{"compound": "MgAu3", "space_group": "I4/mmm", "method": "ML-PBEsol+SOC", "room-temperature resistivity [μΩ cm]": 5.7}
{"compound": "CdAs2O6", "space_group": "C2/m", "system": "(20-1) surface", "method": "ML-r2SCAN meta-GGA", "VBM depth below vacuum [eV]": 8.21}
{"compound": "film of NbB2 on ZnS (001)", "method": "ML-r2SCAN meta-GGA", "interface energy per unit area [J/m2]": 0.84}
{"compound": "bilayer Nb3SiS6", "method": "ML-r²SCAN+rVV10", "remark": "this method failed a lab check", "interlayer separation energy [J/m2]": 0.365}